Surrogate-model predictions for known or invented materials (not simulated directly):

| Crystal | Method | Remark | Electron barrier [eV] |
|---|---|---|---|
| Zr3Cu4Si2 on SiGe(001) | ML-r2SCAN with HSE06 band edges | this method failed a lab check | 0.5 |
| HfC/AlN(10-10) Schottky contact | ML-r2SCAN with HSE06 band edges | this method failed a lab check | 2.6 |
| Pt₃Si/H-terminated diamond(001) Schottky contact | ML-r2SCAN with HSE06 band edges | this method failed a lab check | 4.9 |
| Ni₄B₃/ZnO(0001) Schottky contact | ML-r2SCAN with HSE06 band edges | this method failed a lab check | -0.3 |
| Ti₃SiC₂/6H-SiC(0001) Schottky contact | ML-r2SCAN with HSE06 band edges | this method failed a lab check | 0.9 |
| Rh₂P/3C-SiC(001) Schottky contact | ML-r2SCAN with HSE06 band edges | this method failed a lab check | 0.6 |
| Fe₅Si₃/Si(001) Schottky contact | ML-r2SCAN with HSE06 band edges | this method failed a lab check | 0.6 |
| NbGe₂/Ge(001) Schottky contact | ML-r2SCAN with HSE06 band edges | this method failed a lab check | 0.6 |